Please note that all values here are machine-learned estimates of the indicated method's results, not actual calculations or measurements. Some random noise has been added.

The surrogate r2SCAN+rVV10 interfacial work of separation (both surfaces relaxed, impurity retained by the one that binds it more strongly) for Rh(111) deposited over a sheet density of 3.6e14 C atoms per cm² on TiSi(110) (FeB structure) (remark: this method has passed no lab check, and failed one on pairs that react) is 4.08 J/m².
With surrogate HSE06, the neutral complex binding energy for the nearest-neighbour pair of a single Hf atom replacing Al and Zn at an interstitial site in Al2O3 (R-3c) is about -0.3 eV.
The surrogate r2SCAN result for the segregation energy per dopant atom of an extra Co atom between lattice sites at the interface of Al (fcc) on Si(110) (remark: an idealized interface) is -2.4 eV.
Turning to an interstitial Mn atom and interstitial Hf on neighbouring sites in SiGe, ordered as zinc blende (the real alloy is random), the surrogate HSE06 pair stabilization energy (energy saved by combining two neutral defects into a neutral complex) amounts to 0.9 eV.
